ML-r2SCAN predicts that monoclinic TiV2Te3(120) surface (C2/m) has a surface energy of 0.39 J/m².

ML-r2SCAN+rVV10 with HSE06 band edges predicts that InSe(0001) [P63/mmc] covered by ScRh3(100) (remark: this method failed a lab check) has an electron barrier of 0.51 eV.

ML-r2SCAN gives rhombohedral SiAs3 (R-3m) a mean lattice thermal conductivity with one isotope of each element at 300 K by the Boltzmann equation in r2SCAN of 12.5 W/(m K).

ML-r2SCAN predicts that a stack with a mixed oxide of titanium (75%) and actinium (25%) between amorphous SiO2 and amorphous HfO2 (remark: a learned potential made the glass; this method failed a lab check; the HfO2 is largely crystalline) has a threshold shift of -0.238 V.

ML-r2SCAN and HSE06 predicts that MgNi2O3 (Cmmm) has a static dielectric constant of 10.6.

ML-r2SCAN+rVV10 gives BL ZnPSe3 (remark: this method failed a lab check) a work of separation of 0.260 J/m².

ML-r2SCAN predicts that Si in dilute solid solution in bcc Ca has a heat of solution from its element of -0.38 eV.

an ML model of a learned potential gives amorphous Se71La19Sr10 oxide a density of 4.15 g/cm³.

ML-HSE06 predicts that tetragonal Mn3TeO6 (P-4) has a predicted band gap of 2.04 eV.

ML-r2SCAN+rVV10 predicts that monoclinic SrHf3Se6(001) surface (C2/m) has a work function of 1.71 eV.

ML-r2SCAN predicts that NbSb on amorphous SiO2 (remark: a learned potential made the glass) has a unrelaxed work of separation of 0.09 J/m².

ML-r2SCAN+rVV10 gives amorphous Si90Co10 at 2.229 g/cm³ (remark: a learned potential made the glass) a Young's modulus of 116 GPa.